compound	method	remark	volumetric mass density [g/cm³]
amorphous N52As25Hf23 oxide	ML-r²SCAN+rVV10	a learned potential made the glass	4.74